Estimated by a model fitted to DFT

1. wurtzite GaN in P63mc, V_Ga-V_Ga pair: surrogate HSE06 binding energy (positive if they attract) (v_Ga(-1) + v_Ga(0) → v_Ga–v_Ga(-1)) 1.04 eV
2. monoclinic ZrO2, Ba_Zr-Zn_Zr pair: estimated HSE06 fixed-charge binding energy for Ba_Zr(-2) + Zn_Zr(-2) → Ba_Zr–Zn_Zr(-4) -0.15 eV